Surrogate-model predictions

Compound & Functional & Remark & W$_{sep}$ [J m-2] \\
\hline
Zn(0001) on NaF(110) (rock salt structure) & surrogate r2SCAN+rVV10 & this method failed a lab check: a work of adhesion's change between two substrates & 0.53 \\
Fm-3m TiC(100) on R-3m RbLaS2(10-14) & surrogate r2SCAN+rVV10 & this method failed a lab check: work of separation & 0.58 \\
fcc Rh(111) on a cubic GaN(110) substrate & surrogate r2SCAN+rVV10 & this method failed a lab check: work of separation & 2.5 \\
B2 YAg(110) on a C-type Lu$_2$O$_3$(110) substrate & surrogate r2SCAN+rVV10 & this method failed a lab check: work of separation & 2.27 \\